Learned estimates of DFT results for real and hypothetical materials:

With ML-r2SCAN+rVV10 with HSE06 band edges, we obtain for a film of rhombohedral double perovskite Ba2BiSbO6(10-14) on cubic Y2O3(110) a valence offset (film less substrate) of 1.5 eV.
With ML-r2SCAN+rVV10 with HSE06 band edges, we obtain for R-3m CuCrO2(1-102) on I4/mmm Ca4Sb2O(001) a valence offset (film less substrate) of -1.7 eV.